Properties predicted by machine learning for materials that may not exist (not simulated directly).

Ti4ON3 (C2/m) / ML-r²SCAN / bulk modulus K 273 GPa
Pr3NbZn3O10 (No. 1) / ML-r²SCAN / bulk modulus K 145 GPa
La2ZnVO6 (No. 12) / ML-r2SCAN+U / bulk modulus K 160 GPa
YCuSb2 (No. 139) / ML-r²SCAN / bulk modulus K 73 GPa